* Cd3Cu2Ge2S8 (100) surface [P-4]: ML-r2SCAN ionization energy 5.58 eV
* Zn2SnGeN4 [Pmn21], (010) surface: ML-r²SCAN+rVV10 ionization energy 5.56 eV
* Cs2ZrF6 [P-3m1], (0001) surface: ML-r²SCAN+rVV10 ionization energy 8.27 eV
* Au2Cs5SbSn4Sr (100) surface [Pnma]: ML-r²SCAN+rVV10 ionization energy 2.24 eV
* AlIn2PSe3 (20-1) surface [P21/c]: ML-r2SCAN ionization energy 5.86 eV
* C8H16HgMnN12S8 (110) surface [I-4]: ML-r²SCAN+rVV10 ionization energy 5.78 eV
* BaZn3(CO3)4 [R32], (01-12) surface: ML-r2SCAN ionization energy 6.28 eV
* MoNa2Te3 (010) surface [Cc]: ML-r2SCAN ionization energy 4.58 eV
* BiBrF2 (100) surface [C2/m]: ML-r²SCAN+rVV10 ionization energy 7.72 eV
* RbH2AsO4 [Pna21], (110) surface: ML-r2SCAN ionization energy 6.52 eV
* Ca3Hg9Se4O8 [R-3m], (01-12) surface: ML-r2SCAN ionization energy 5.45 eV
* Nb2O5 [Pmmn], (001) surface: ML-r²SCAN+rVV10 ionization energy 8.63 eV